{"compound": "amorphous Zr79Ti17La4 oxide", "method": "ML-r2SCAN", "remark": "a learned potential made the glass", "static dielectric constant": 24.7}
{"compound": "MgCa2F6", "space_group": "P42/mnm", "system": "(110) surface", "method": "ML-RPBE", "H adsorption energy (RPBE) [eV]": 1.53}
{"compound": "amorphous Na38Pb32Hf19Si11 oxide", "method": "ML-r2SCAN", "remark": "a learned potential made the glass", "static dielectric constant": 14.8}
{"compound": "Sc4C3", "space_group": "I-43d", "system": "Zr on Sc's site", "method": "ML-r²SCAN with HSE06 band edges", "remark": "further charges may be stable", "transition level ε(0/-1) measured from the VBM [eV]": 1.00}
{"compound": "RuNiV2O6", "space_group": "R-3", "system": "(3-2-12)-oriented surface", "method": "ML-r2SCAN", "WF [eV]": 4.79}
{"compound": "Hg30GeSe32", "space_group": "Amm2", "method": "ML-HSE06", "estimated E_gap [eV]": 0.21}
{"compound": "SrSi3Pd8", "space_group": "R-3m", "method": "ML-r2SCAN", "E_form [eV per atom]": -0.63}
{"compound": "Ba3AsP2", "space_group": "P-62m", "system": "point defect S_P", "method": "ML-DD-RSH-CAM", "remark": "further charges may be stable", "transition level ε(+1/0) measured from the VBM [eV]": 0.53}
{"compound": "W(110)/1L WSi2N4", "method": "ML-r²SCAN+rVV10 with HSE06 band edges", "remark": "this method failed a lab check", "n-type SBH [eV]": 1.09}
{"compound": "Hf8Si16O47Te", "space_group": "P1", "system": "(100) surface", "method": "ML-r2SCAN", "surface energy γ [J/m^2]": 0.88}
{"compound": "Fe2ZrSiP", "space_group": "I4mm", "system": "(100)-oriented surface", "method": "ML-r2SCAN", "WF [eV]": 4.36}
{"compound": "ZrTiNi2Sn2", "space_group": "Pm", "method": "ML-r2SCAN", "G [GPa]": 76}
{"compound": "Sn3AgCa", "space_group": "I4mm", "method": "ML-r2SCAN", "free-carrier plasma frequency [eV]": 5.14}
{"compound": "NbHPo2", "space_group": "R3m", "method": "ML-r²SCAN+rVV10", "hole effective mass m_h* [mₑ]": 0.71}
{"compound": "amorphous Si20Sb5Se75", "method": "ML-r²SCAN+D3", "remark": "a learned potential made the glass", "E_form [eV per atom]": -0.24}
{"compound": "a-Co0.8Sc0.2O1.5 in contact with 1L WSe2", "method": "ML-r²SCAN with hybrid band edges", "remark": "a learned potential made the glass; this method failed a lab check", "conduction band discontinuity ΔE_c (positive if higher in the insulator) [eV]": 0.27}
{"compound": "AlN(10−10) (wurtzite type)–TiAl(101) interface", "method": "ML-r²SCAN+rVV10 with HSE06 band edges", "n-type SBH [eV]": 2.65}
{"compound": "In2AgS3Cl", "space_group": "R-3m", "system": "(01-15)-oriented surface", "method": "ML-r2SCAN", "surface energy γ [J/m^2]": 0.37}
{"compound": "film of ScAl3 on CdTe(110)", "method": "ML-r2SCAN", "areal energy density of the interface [J/m^2]": 0.63}
{"compound": "MnAl2InAu12", "space_group": "P4/mmm", "method": "ML-HSE06", "estimated E_gap [eV]": 0.00}
{"compound": "Ba2ZnSb2", "space_group": "Ibam", "system": "Li on Zn's site", "method": "ML-HSE06", "remark": "further charges may be stable", "transition level ε(0/-1) measured from the VBM [eV]": 0.01}
{"compound": "Pd4LaBaSi4", "space_group": "P4/mmm", "system": "Ba and Pd on each other's sites, charge: 0", "method": "ML-r2SCAN", "antisite pair formation energy (nearby sites) [eV]": 4.01}
{"compound": "KH2AsO4", "space_group": "Fdd2", "method": "ML-r2SCAN", "CBM effective mass [mₑ]": 0.54}
{"compound": "TcHfPu6O14", "space_group": "Pm", "method": "ML-r2SCAN", "estimated E_gap [eV]": 0.05}